Machine-learning estimates, not calculations

surrogate r²SCAN+rVV10 predicts that the Os (0001)–TaB (111) interface (remark: this method has passed no lab check, and failed one on pairs that react) has a W_sep of 5.45 J/m2.

surrogate r²SCAN+rVV10 gives a film of cubic AlP (100) on orthorhombic SrBi2Ta2O9 (100) a W_sep of 2.9 J/m2.

surrogate r²SCAN+rVV10 predicts that a film of hexagonal Hf (0001) on hexagonal Y5Ge3 (0001) has a W_sep of 2.9 J/m2.

surrogate r²SCAN+rVV10 predicts that a film of cubic SrHg (100) on Cu3Au-type NbIr3 (100) has a W_sep of 3.14 J/m2.

surrogate r²SCAN+rVV10 predicts that the Cu3Au (111)–polar orthorhombic hafnia-type ZrO2 (110) interface (remark: this method failed a lab check: a work of adhesion's change between two substrates) has a W_sep of 1.22 J/m2.

surrogate r²SCAN+rVV10 predicts that a film of trigonal GeO2 (10-10) on orthorhombic BaMgF4 (010) has a W_sep of 0.83 J/m2.

surrogate r²SCAN+rVV10 predicts that Fm-3m GdSb(100) on P-31c Ti6O(10-10) has a W_sep of 2.8 J/m2.

surrogate r²SCAN+rVV10 gives a film of CrB-type TaB (010) on zircon-type ZrSiO4 (100) (remark: this method failed a lab check: work of separation) a W_sep of 2.06 J/m2.

surrogate r²SCAN+rVV10 predicts that a film of trigonal V6C5 (0001) on hexagonal TaS2 (0001) has a W_sep of 1.54 J/m2.

surrogate r²SCAN+rVV10 predicts that the Sb (0001)–MoO3 (100) interface (remark: this method failed a lab check: a work of adhesion's change between two substrates) has a W_sep of 0.42 J/m2.

surrogate r²SCAN+rVV10 gives P42/mnm IrO2(110) on P4/mbm Nb3Si2(100) a W_sep of 4.41 J/m2.

surrogate r²SCAN+rVV10 gives a film of rhombohedral PdCoO2 (0001) on tetragonal Ba2PbO4 (110) (remark: this method failed a lab check: work of separation) a W_sep of 2.43 J/m2.

surrogate r²SCAN+rVV10 gives a film of tetragonal TiGa3 (001) on cubic RbI (100) (remark: this method failed a lab check: work of separation) a W_sep of 0.48 J/m2.

surrogate r²SCAN+rVV10 gives a film of rhombohedral Sb2Te3 (0001) on orthorhombic GeS (001) a W_sep of 0.23 J/m2.

surrogate r²SCAN+rVV10 predicts that a film of orthorhombic CaSnO3 (010) on cubic SrTiO3 (100) has a W_sep of 3 J/m2.

surrogate r²SCAN+rVV10 predicts that Pd(001) on ScPO4(100) (zircon structure) (remark: this method failed a lab check: a work of adhesion's change between two substrates) has a W_sep of 0.82 J/m2.